Rough figures, taken from calculations and perturbed at random.

Property: charge-state transition level (3-/4-) under the CBM; system: Zn on Ga's site next to a vacancy of Ga in zinc-blende GaAs (F-43m) (remark: Zn_Ga–v_Ga can rearrange into a lower defect); approximate HSE value: 0.44 eV.
The table lists the approximate HSE charge-state transition level (1+/0) under the CBM for the (Sc(Hf) + H(i)) complex in monoclinic hafnia (#14) as about 5.59 eV.
The approximate HSE number for the charge-state transition level (0/2-) under the CBM of the (Al(Si) + P(Si)) complex in zircon (ZrSiO4) is about 0.3 eV.
For the (Si(Hf) + Si(Hf)) complex in orthorhombic hafnia (#29) (remark: the host may rearrange around Si_Hf–Si_Hf(+2)), the charge-state transition level (2+/1+) under the CBM expected from approximate HSE is about 5.25 eV.
This section concerns the (Cl(S) + Re(Mo)) complex in 2H-molybdenum disulphide (#194), whose charge-state transition level (2+/1+) under the CBM in approximate HSE is about 1.25 eV.
Density functional theory with approximate HSE puts the charge-state transition level (1+/1-) under the CBM for the (F(N) + Zn(Ga)) complex in wurtzite gallium nitride (#186) at -0.40 eV.
Property: charge-state transition level (3+/1+) under the CBM; system: Hf on Ga's site next to a vacancy of O in beta-Ga2O3 (C2/m) (remark: Hf_Ga–v_O(+3) has rearranged away from the named sites); approximate HSE value: 1.3 eV.
The value we adopt for the approximate HSE charge-state transition level (1+/0) under the CBM of the (C(N) + O(N)) complex in sinoite (disilicon dinitride oxide) (remark: C_N–O_N(0) has rearranged away from the named sites) is about 4.3 eV.
